Estimated by a model fitted to DFT

a film of rhombohedral Ge4As2Te7(0001) on rhombohedral CsICl2(11-20) was studied in ML-r²SCAN+rVV10, where its work of separation equals 0.23 J/m².
Within ML-r²SCAN+rVV10, a film of hexagonal BeO(10-10) on rhombohedral RbErO2(0001) is found to have a work of separation of 0.19 J/m².
Within ML-r²SCAN+rVV10, a film of CsCl-type TbZn(110) on tetragonal InGaAs2(100) [zincblende (110)] (remark: this method failed a lab check: work of separation) is found to have a work of separation of 1.81 J/m².
a film of MAX-phase Zr2InN(0001) on cubic V3Si(111) was studied in ML-r²SCAN+rVV10, where its work of separation equals 4.19 J/m².